Approximate values from a learned model:

Al-terminated γ-LiAlO2-structured LiAlO2(101) with a Pb(001) overlayer by ML-r2SCAN+rVV10 with HSE06 band edges => ΦBn 2.97 eV
Au(001) on Li2O(110) (antifluorite structure) by ML-r2SCAN+rVV10 with HSE06 band edges => ΦBn 4.20 eV